However they are worded, all statements below give machine-learned estimates of the named method's results, not calculations or measurements. Some random noise has been added.

Our ML-HSE06 estimate of the defect-defect binding energy for AlN (P63mc) with the Co interstitial sitting right next to interstitial Ru (remark: all defects neutral) is 1.0 eV.
Property: attachment energy (one extra neutral interstitial joining a neutral cluster, positive if bound); system: a vacancy whose nearest neighbours include four Mg in germanium after capturing the Cu interstitial; ML-HSE06 value: 1.8 eV.
Note that the ML-r2SCAN segregation energy (dopant energy at the best interface site minus that inside the semiconductor) for a single Co interstitial at the interface that Si(001) forms with Yb (fcc) (remark: an idealized interface) is about -1.4 eV.
Note on a single Sb atom replacing Si at the CaAl2/Si(001) interface (remark: an idealized interface): segregation energy with ML-r2SCAN is about -1.30 eV.
In ML-r2SCAN, the bulk-to-interface segregation energy associated with Zr at an interstitial site in the interfacial region of Ti3Cu4/Si(001) (remark: an idealized interface) is -2.2 eV.
Our ML-HSE06 estimate of the binding energy (neutral pair relative to its separate neutral parts, positive if bound) for a complex of substitutional Mn on the Si site and a single P atom replacing C at nearest-neighbour separation in 3C-SiC is about 2.7 eV.
Going by ML-HSE06, the association energy (energy released on pairing, with all species neutral) for the Zn adatom as a nearest neighbour of Bi at a site normally held by Te in monolayer MoTe2 should be 1.50 eV.
For the Cd-on-Si substitution as a nearest neighbour of Cu at a site normally held by Si in silicon, the ML-HSE06 pairing energy (isolated neutral defects minus neutral pair, positive if bound) is 1.2 eV.
The table lists the ML-r2SCAN relaxed adhesion energy (work per area to split the interface, minimized over which surface keeps the impurity) for Ba(110) on Ta2Si(112) (CuAl2 structure) with 4.6 atoms of C per square nanometre trapped beneath the film (remark: not checked against measurements) as about 2.29 J/m².
This section concerns a vacancy on the Ti sublattice and a single Ru atom replacing Ti on neighbouring sites in tetragonal SrTiO3, whose neutral complex binding energy in ML-HSE06 is about 1.1 eV.
Result for Rh(111) on MnP-type PtSi(011) with S at 0.25 monolayer coverage between them (remark: not checked against measurements), ML-r2SCAN level, impurity-modified work of separation: 1.5 J/m2.
Density functional theory with ML-r2SCAN puts the relaxed work of separation (cost per unit area of detaching the film, with the impurity on the more favourable face) for the Ca(111)/Al-ended 211 MAX-type Ti2AlC(0001) boundary decorated with 6.2 atoms of Mg per square nanometre (remark: not checked against measurements) at 1.00 J/m².
If ML-HSE06 is used for Mn at an interstitial site and a single Pt atom replacing La in adjacent positions in the rhombohedral LaAlO3 lattice, the resulting binding energy (energy released when two neutral defects form a neutral pair) is 3.9 eV.
The table lists the ML-r2SCAN+rVV10 work of separation after relaxation for a film of Pd(111) on rock salt-type CaO(110) with Ti at an areal density of 7.7 nm^-2 at the interface (remark: this method failed a lab check: a work of adhesion's change between two substrates) as 2.5 J/m².
